Calculated results with some random noise added

{"formula": "Al1 N1", "case": "Sc–vacancy defect pair (ScAl–VN)", "xc": "approximate HSE06 hybrid DFT", "remark": "at or just beyond a band edge in HSE06", "transition level above valence band (-2/-3) [eV]": 5.79}